Estimates for ideal, clean interfaces

Within ML-estimated r2SCAN+rVV10, Pm-3m KMgF3(100) on Pnma Sb2S3(101) is found to have a work of separation W_sep of 0.28 J/m^2. Fm-3m ThSe (100) on top of P4/mmm TiAl (101) was studied in ML-estimated r2SCAN+rVV10, where its work of separation W_sep equals 1.78 J/m^2. Within ML-estimated r2SCAN+rVV10, Rh (001) on a RhSi (001) (FeSi type) substrate (remark: this method has passed no lab check, and failed one on pairs that react) is found to have a work of separation W_sep of 4.05 J/m^2. P63/mmc TiSe(10-10) on P6/mmm TiB2(10-12) was studied in ML-estimated r2SCAN+rVV10, where its work of separation W_sep equals 2.32 J/m^2. I4/mcm Mo5Si3 (101) on top of P2_1/c MoO2 (010) was studied in ML-estimated r2SCAN+rVV10, where its work of separation W_sep equals 2.37 J/m^2. Within ML-estimated r2SCAN+rVV10, R-3m CuGaO2 (01-12) on top of Ima2 Sr2In2O5 (100) is found to have a work of separation W_sep of 1.44 J/m^2. Pm-3m Pd3Sn (100) on top of P6_3/mmc V2GaC (0001) was studied in ML-estimated r2SCAN+rVV10, where its work of separation W_sep equals 4.73 J/m^2. P63/mmc Zr(10-10) on Pmc21 AlGaN2(100) [wurtzite (11-20)] was studied in ML-estimated r2SCAN+rVV10 (remark: this method failed a lab check: work of separation), where its work of separation W_sep equals 3.1 J/m^2.